amorphous Ni72Nb28 oxide / ML-r²SCAN+rVV10 (remark: a learned potential made the glass) / elastic modulus: 98 GPa
amorphous Sb17S7Se76 / ML-r²SCAN+rVV10 (remark: a learned potential made the glass) / elastic modulus: 15 GPa